ML-r2SCAN meta-GGA gives Al2O3 with a Hf3Tl overlayer (remark: a learned potential made the glass; this method failed a lab check) an effective work function of 3.76 eV.
ML-r2SCAN meta-GGA predicts that CdMo on amorphous HfO2 with 2 O/nm² between them (remark: a learned potential made the glass; this method failed a lab check) has an effective work function of 4.25 eV.